ML-r²SCAN+rVV10 gives AuSn₃TlSeS₅ in #166 a predicted bandgap of 0.00 eV.